Estimates, from a fitted model

For each compound: ML-estimated band gap [electronvolts]; ML-estimated thermal conductivity k [W/(cm K)]; ML-estimated high-frequency dielectric constant
Zr$_{0.06}$Hf$_{2.94}$N$_4$ (#227): 1.9 0.0467 9.1
Ca$_{0.05}$Sr$_{0.95}$TiGeO$_5$: 3.5 0.0228 4.08
Cu$_{1.08}$Ag$_{0.92}$ZnSnSe$_4$: 1.0 0.0147 8.6
BiMnAlO$_5$: 1.8 0.0262 5.4
AgAs(SO$_4$)$_2$: 3.6 0.0131 3.06
Y$_2$AlBiO$_6$: 3.4 0.0207 4.33
Al3LiTe5: 2.5 0.0233 6.4
NaSiBS4: 4.0 0.0249 4.34